# Properties predicted by machine learning

non-crystalline As₄₆Ge₂₂Te₃₂
functional: ML-r2SCAN+rVV10
remark: a learned potential made the glass
Young's modulus: 26.5 GPa

rhombohedral intermetallic Sc₄IrLa₂Ag (R3̄m)
functional: ML-r²SCAN
shear modulus: 23.5 GPa

monoclinic calcium nickel oxide (Ca₄NiO₅) (C2/m)
functional: ML-r2SCAN+U
predicted band gap: 3.63 eV

orthorhombic lanthanum tin oxide (La₂SnO₅) (Pnma)
functional: ML-HSE
static permittivity: 18.9

Ba0.5Sr0.5Hf0.25Sn0.75O3/Ba0.5Ca0.5SnO3 on PrScO3(001)
functional: an ML model of a dielectric-dependent hybrid with spin–orbit coupling
remark: this method failed a lab check
electron barrier from the first layer into the second: -1.16 eV

LaGaO3/Ba0.5Ca0.5SnO3 on SrTiO3(001)
functional: an ML model of a dielectric-dependent hybrid with spin–orbit coupling
remark: this method failed a lab check
electron barrier from the first layer into the second: -1.99 eV

orthorhombic Ni(OH)F (Pnma)
functional: ML-r²SCAN
remark: without LO-TO splitting
top optical phonon: 3558 cm⁻¹

Zn0.625Cd0.375Te/In0.75Ga0.25As0.75Sb0.25 on GaSb(001)
functional: ML-HSE06 with spin–orbit coupling
remark: this method failed a lab check
electron barrier from the first layer into the second: -1.22 eV

monoclinic Fe(SO₃)F(100) surface (P2₁/c), from the bulk band edges
functional: ML-HSE
ionization potential: 7.89 eV

PtSO₃ homobilayer
functional: ML-r2SCAN+rVV10
remark: this method failed a lab check
work of separation: 0.337 J/m²

zinc oxide (101̄0)/Sc₂Sb interface
functional: ML-r2SCAN with HSE06 band edges
remark: this method failed a lab check
electron barrier: -0.27 eV

non-crystalline 56.2Sc₂O₃–43.8BaO (mol%)
functional: ML-r²SCAN
remark: a learned potential made the glass
static dielectric constant: 17.7